Estimated by a model fitted to DFT

{"formula": "monoclinic HfO2", "case": "Ba_Hf-C_i complex", "xc": "surrogate HSE06", "remark": "shallow levels aren't counted", "-1/-2 level, VBM-referenced [eV]": 3.51}
{"formula": "baddeleyite (ZrO2)", "case": "Sc on Zr's site next to interstitial O", "xc": "ML-predicted HSE06", "remark": "shallow levels aren't counted", "transition level above valence band (-1/-3) [eV]": 2.68}
{"formula": "TiO2", "case": "Fe_Ti–V_Ti pair with charge 0, anatase", "xc": "estimated HSE06", "hopping barrier for long-range diffusion [eV]": 2.6}
{"formula": "4H-SiC", "case": "1NN complex of Mg occupying one C site with B on the Si sublattice", "xc": "estimated HSE06", "pair binding energy at total charge -1 [eV]": 1.67}
{"formula": "α-quartz SiO2", "case": "O interstitial beside Na substituting for Si", "xc": "ML-estimated HSE06", "binding energy of the pair in charge state -3 [eV]": 1.12}
{"formula": "Hf0.5Zr0.5O2 in hafnia's polar orthorhombic form, with Hf and Zr in alternate (001) planes", "case": "interstitial Fe next to an extra, interstitial Li atom", "xc": "ML-estimated HSE06", "remark": "shallow levels aren't counted", "thermodynamic +4/+3 level above the valence band [eV]": 1.66}
{"formula": "wurtzite GaN", "sg": "P63mc", "case": "nearest-neighbour pair of the I_N substitutional defect and interstitial Cr", "xc": "ML-HSE06", "binding energy (positive if they attract) (Fermi level at the valence band's top) [eV]": -2.16}
{"formula": "θ-Al2O3", "sg": "C2/m", "case": "Cl_i interstitial beside substitutional Se on the O sublattice", "xc": "surrogate HSE06", "remark": "shallow levels aren't counted", "thermodynamic +1/0 level above the valence band [eV]": 2.63}